Estimates from a network trained on simulations for known or invented materials.

amorphous SiO$_{2}$/HfO$_{2}$ interface modified by an oxide layer of 50 at.% Al and 50 at.% Hg on a cation basis by ML-r2SCAN meta-GGA (remark: a learned potential made the glass; this method failed a lab check; the HfO2 is largely crystalline) => threshold voltage shift -0.457 V
Sm$_{3}$NiAlS$_{7}$ [P6$_{3}$, No. 173] by ML-HSE06 hybrid DFT (remark: 4f levels left out) => predicted bandgap 2.83 eV
RbMg$_{2}$In$_{2}$Cl$_{7}$ [C2/m, No. 12] by ML-r²SCAN+rVV10 => m$_{h}$* 1.72 m_e
YTaS [I4/mmm, No. 139] by ML-HSE06 hybrid DFT => predicted bandgap 0.00 eV
largely disordered MoOs on amorphous HfO2 by ML-r2SCAN meta-GGA (remark: a learned potential made the glass) => work of separation W$_{sep}$ without relaxation 2.95 J/m2
ThNBr [P4/nmm, No. 129], Se at the Br position by ML-HSE06 hybrid DFT (remark: further charges may be stable) => acceptor ionization energy (0/-1) 0.76 eV
SrGe/BeTe(110) contact by ML-r2SCAN meta-GGA => interfacial energy σ -0.95 J/m2
Na$_{2}$AlF$_{5}$ [C2/c, No. 15], 300 K by ML-r²SCAN+U => isotopically pure lattice thermal conductivity 2.13 W/(m·K)
ordered CsK$_{0.875}$Rb$_{0.125}$Sn$_{2}$O$_{3}$ [P2$_{1}$/c, No. 14] by ML-r2SCAN meta-GGA => m$_{h}$* 1.91 m_e
ordered MnTe$_{0.8}$S$_{0.2}$ (01$\bar{1}$2) surface [R3m, No. 160] by ML-r2SCAN meta-GGA => specific surface energy 0.33 J/m2
La$_{2}$Sc$_{2}$Cd$_{2}$Ni$_{3}$O$_{11}$ [R$\bar{3}$m, No. 166] by ML-r²SCAN+rVV10 => bulk modulus K 157 GPa
amorphous aluminum-arsenic-tellurium (2 at.% Al, 3 at.% As and 95 at.% Te) by an ML model of a learned potential => mass per unit volume 5.80 g/cm3